Crystal	Space group	Method	Rigidity modulus [GPa]
CoMoN$_{2}$	I-42d, tetragonal	ML-DFT (r2SCAN)	48.7
KLa$_{7}$In$_{2}$SbN$_{4}$	Pm, monoclinic	ML-r2SCAN+D4	23.5
TiAgBi	F-43m, cubic	ML-r2SCAN+rVV10	19.0
Ta7Tl2C6	P-3m1	ML-DFT (r2SCAN)	113
Y$_{12}$Cu$_{6}$SiPd$_{9}$	Pmm2, orthorhombic	ML-DFT-PBEsol	27.5
Al$_{8}$InGa$_{7}$W$_{8}$	I-4m2, tetragonal	ML-DFT (r2SCAN)	103
CsRbIn$_{4}$Sb$_{2}$P$_{2}$	P3m1, trigonal	ML-r2SCAN+rVV10	22.0
ScMn2Ge7Pt13	P-43m	ML-DFT (r2SCAN)	45.4